These calculated values have been blurred a little, so none is exact

## alpha-SnO, complex of F replacing an O atom and a H interstitial
approximate HSE06 results
neutral binding energy: 0.85 eV

## baddeleyite (ZrO2), nearest-neighbour configuration of the Cl_O substitutional defect and F on the O sublattice
approximate HSE06 results
binding energy (positive if they attract) (Fermi level at mid-gap): 0.48 eV

## polar orthorhombic HfO2 (space group Pca21), Mg_Hf-Sc_Hf complex
approximate HSE06 results
remark: the host may rearrange around Mg_Hf–Sc_Hf(+1)
ε(+1/0) referenced to the valence band edge: 0.31 eV

## SrTiO3 (space group I4/mcm), interstitial Be atom in charge state +2, tetragonal
approximate r2SCAN results
migration energy (in all three dimensions): 1.12 eV

## alpha-Al2O3 (space group R-3c), complex of a carbon atom occupying an oxygen site and zirconium at an aluminum site
approximate HSE06 results
remark: C_O–Zr_Al(-2) is lower with its parts further apart; C_O–Zr_Al(-2) has rearranged away from the named sites; the host may rearrange around C_O–Zr_Al(-2); C_O–Zr_Al(-3) has rearranged away from the named sites; the host may rearrange around C_O–Zr_Al(-3)
-2/-3 thermodynamic level (from VBM): 7.54 eV

## wurtzite GaN, first-neighbour pair formed by B on the Ga sublattice and a single F atom replacing N
approximate HSE06 results
energy released by the reaction B_Ga(0) + F_N(0) → B_Ga–F_N(0): 1.09 eV

## bixbyite In2O3, Zn occupying one In site with the Ga-on-In substitution as its nearest neighbour
approximate HSE06 results
energy of the 0/-1 transition above the valence band top: 1.75 eV

## silicon, nearest-neighbour pair of one Sb atom in place of a host Si atom and a single N interstitial
approximate HSE06 results
transition level for +2/+1 relative to the VBM: 0.07 eV

## zinc-blende BAs, Si substituting for As immediately neighbouring a single H interstitial
approximate HSE06 results
pair binding energy (Si_As(-1) + H_i(-1) → Si_As–H_i(-2)): -0.16 eV

## 3C-SiC, interstitial Pd atom in charge state +1, unpaired electrons: 1
approximate r2SCAN results
kinetic barrier to long-range diffusion (in all three dimensions): 1.28 eV

## Y2O3 (space group Ia-3), Cl hopping via vacancies, bixbyite, on O's site, paired with a vacancy of O, charge +3
approximate HSE06 results
migration barrier (in all three dimensions): 1.88 eV

## rock-salt MgO, complex of a gallium atom occupying a magnesium site and a scandium atom occupying a magnesium site
approximate HSE06 results
binding energy with pair and constituents neutral: 1.24 eV

## hexagonal La2O3, single H interstitial immediately neighbouring the H interstitial
approximate HSE06 results
binding energy (positive if they attract) (H_i(-1) + H_i(-1) → H_i–H_i(-2)): 0.07 eV

## diamond-cubic Ge (space group Fd-3m), complex of boron substituting for germanium and a F_i interstitial
approximate HSE06 results
0/-2 level, VBM-referenced: 0.96 eV

## zinc-blende GaAs, In on Ga's site next to interstitial H
approximate HSE06 results
energy gain upon In_Ga(0) + H_i(-1) → In_Ga–H_i(-1): -0.02 eV

## HfSiO4, B in interstitial configuration with charge +3, zircon-type
approximate r2SCAN results
migration barrier (along [0 0 1]): 0.08 eV

## cassiterite (SnO2), complex of N at an O site and a H_i interstitial
approximate HSE06 results
remark: N_O–H_i(+5) may not be converged; the host may rearrange around N_O–H_i(+5); N_O(+5) can rearrange into a lower defect; N_O(+5) may not be converged; the host may rearrange around N_O(+5)
binding energy with the Fermi level at the valence band's top: -1.08 eV

## InGaZnO4 (space group P2/m), Li on Zn's site next to N on O's site, an ordered alloy
approximate HSE06 results
+3/-1 ionization level above the VBM: 0.92 eV

## bulk 2H-MoS2, Ta on Mo's site next to a vacancy of S
approximate HSE06 results
binding energy of the -2 complex: -0.8 eV

## zinc-blende GaP (space group F-43m), O_P-H_i complex
approximate HSE06 results
defect-pair binding energy for O_P(+1) + H_i(+1) → O_P–H_i(+2): 0.97 eV

## zircon-type ZrSiO4, N substituting for O immediately neighbouring the F-on-O substitution
approximate HSE06 results
remark: F_O–N_O(+5) may not be converged; the host may rearrange around F_O–N_O(+5)
ε(+5/+2) above the valence band maximum: 0.78 eV

## low quartz (SiO2), substitutional Ga on the Si site adjacent to one Hf atom in place of a host Si atom
approximate HSE06 results
remark: Ga_Si–Hf_Si(+1) has rearranged away from the named sites; the host may rearrange around Ga_Si–Hf_Si(+1)
energy lowering upon pairing, Ga_Si(+1) + Hf_Si(0) → Ga_Si–Hf_Si(+1): 0.44 eV

## wurtzite AlN, complex of Be at an Al site and a Zn atom occupying an Al site
approximate HSE06 results
binding energy, neutral complex from neutral partners: -0.38 eV

## 2H-WS2 (space group P63/mmc), interstitial H immediately neighbouring one Mo atom in place of a host W atom
approximate HSE06 results
binding energy associated with Mo_W(0) + H_i(-1) → Mo_W–H_i(-1): 0.44 eV

## HfZrO4 (space group Pc), V_O-H_i complex, an ordered alloy
approximate HSE06 results
remark: the atom fills the vacancy
defect-pair binding energy for v_O(0) + H_i(+1) → v_O–H_i(+1): 2.27 eV

## quartz-type GeO2, complex of F at an O site and F on the O site
approximate HSE06 results
binding energy when E_F lies at the host's own trapped hole's level: -0.46 eV

## BeO (space group P63mc), Cu_Be–V_Be complex in charge state -2, wurtzite, unpaired electrons: 1
approximate r2SCAN results
long-range migration barrier (within the (0 0 1) plane): 2.32 eV

## cubic Sc2O3, nitrogen on the oxygen site next to silicon at a scandium site
approximate HSE06 results
complex binding energy for total charge +4: 1.02 eV

## TiO2 (space group I41/amd), vanadium migration by the interstitial mechanism, anatase, charge +5
approximate r2SCAN results
3D migration barrier: 1.61 eV

## ZnSe, vacancy-assisted Be on Zn sites (with V_Zn) in charge state -2, zinc-blende
approximate HSE06 results
kinetic barrier to long-range diffusion (in all three dimensions): 1.71 eV

## Au (space group Fm-3m), Zr migration by the vacancy mechanism, fcc, on Au's site, paired with a vacancy of Au
approximate r2SCAN results
activation energy for migration (in all three dimensions): 1.36 eV

## zinc-blende AlAs, Te_As-H_i complex
approximate HSE06 results
Fermi-level-dependent binding energy at mid-gap: 0.8 eV